| Crystal | Space group | Method | −Re(ε)/Im(ε) at a wavelength of 633 nm |
|---|---|---|---|
| LaAu2In2 | P4/nmm | ML-r2SCAN | 0.35 |
| Sc3RhCu2 | Cmmm | ML-r2SCAN | 0.40 |
| HfSc4InGaBi5 | I4/mmm | ML-r2SCAN+rVV10 | 0.02 |
| ZnNb4Si | C2/m | ML-r2SCAN | 0.05 |
| Mg2CoSn | Pmmn | ML-r2SCAN | 0.06 |
| GdAgIn2 | Cmcm | ML-r2SCAN | 0.07 |
| Er2FeNb8 | P4/mmm | ML-r2SCAN | 0.24 |
| Ca2PdAl3 | Pmm2 | ML-r2SCAN | 0.75 |
| Zr8Pd3Zn | P4/mmm | ML-r2SCAN | 0.10 |
| Mg3ScZn30Au4 | P63/mmc | ML-r2SCAN | 0.51 |
| MnNiSn | P63/mmc | ML-r2SCAN | 0.06 |
| Ta9SiGeMo9 | P4/mmm | ML-r2SCAN | 0.05 |
| Ni2SbY | Pbcm | ML-r2SCAN | 0.05 |
| Th2TcSn3 | C2/c | ML-r2SCAN | 0.00 |
| MgCu2In2 | P-3m1 | ML-r2SCAN | 0.00 |
| Hf3Mg5Zr3Fe6Ag3 | R3m | ML-r2SCAN | 0.14 |
| V2Ni2Zn3 | R-3m | ML-r2SCAN | 0.04 |
| Y3Pt2Ga3 | Cmcm | ML-r2SCAN | 0.25 |
| Be21In2BSe7 | C2/c | ML-r2SCAN | 0.01 |
| CeCdTl | P63/mmc | ML-r2SCAN | 0.15 |
| BaCaMg10IrRh | R-3m | ML-r2SCAN | 0.57 |
| Sn5As4Mn | I4/mmm | ML-r2SCAN | 0.50 |
| InAu8 | I4/mmm | ML-r2SCAN | 2.88 |
| Mg2Rh6P | Immm | ML-r2SCAN | 0.43 |
| MnAl6Pt18Au8 | P4/mmm | ML-r2SCAN | 0.34 |
| La2Ti2Sn3IrPt | P-3m1 | ML-r2SCAN | 0.00 |
| Sc2RuGa3 | P4/mmm | ML-r2SCAN | 0.02 |
| ZrTiZnNi2 | Pmm2 | ML-r2SCAN | 0.00 |
| MnCuGa | P63mc | ML-r2SCAN | 0.12 |
| La2Mn4Sn3 | Cmce | ML-r2SCAN | 0.05 |
| Sc2PdGa | P4/mmm | ML-r2SCAN | 0.19 |
| RhS2In2Bi2 | C2/m | ML-r2SCAN | 0.01 |